One useful number: K3Er2Br9 has an ML-estimated modulus of rigidity of 8.1 gigapascals.